Estimated by a model fitted to DFT

surrogate r2SCAN+rVV10 run on Ca2PI(10-14) covered by niobium-tin(110) (remark: this method failed a lab check: work of separation) finished: work of separation = 1.53 J/m²
surrogate r2SCAN+rVV10 run on lanthanum oxyselenide (01-11) covered by magnesium(10-11) (remark: this method failed a lab check: work of separation) finished: work of separation = 0.7 J/m²
surrogate r2SCAN+rVV10 run on baddeleyite-type hafnium oxide (111) with a scandium(0001) overlayer (remark: this method failed a lab check: a work of adhesion's change between two substrates) finished: work of separation = 2.08 J/m²
surrogate r2SCAN+rVV10 run on ruthenium(0001) covered by tantalum triselenide (10-2) finished: work of separation = 2 J/m²
surrogate r2SCAN+rVV10 run on MgSe2(100) covered by CoGa3(001) (remark: this method failed a lab check: work of separation) finished: work of separation = 1.97 J/m²
surrogate r2SCAN+rVV10 run on Pmc21 AlGaN2(100) [wurtzite (11-20)] on R-3c Cr2O3(01-12) finished: work of separation = 3.73 J/m²
surrogate r2SCAN+rVV10 run on KHoS2(10-14) covered by tetragonal lead titanate (100) finished: work of separation = 1.62 J/m²
surrogate r2SCAN+rVV10 run on RbSmO2(10-14) covered by scandium dodecaboride (110) (remark: this method failed a lab check: work of separation) finished: work of separation = 1.59 J/m²